Estimates, from a fitted model

Columns: ML-estimated band gap [eV]; ML-estimated bulk modulus K [GPa]; ML-estimated room-temperature thermal conductivity [W/(m K)]; ML-estimated Debye characteristic temperature [K]
Be0.34Zn0.66O is 4.34 159 15 550
Cs0.99Li0.01H is 4.24 7.8 1.5 140
Ti3Nd2Rb2O10 is 3.39 108 1.7 440
Pb0.8Sr0.2S is 1.19 52 0.9 210
Ba3Te4 is 1.22 29.6 0.8 160
K2EuGeS4 is 2.44 28.3 1.3 220
Ge0.2Te0.4Pb0.8Se0.6 is 0.34 42.6 0.60 170
Bi4Ge0.8Si2.2S12 is 1.66 33.4 0.76 220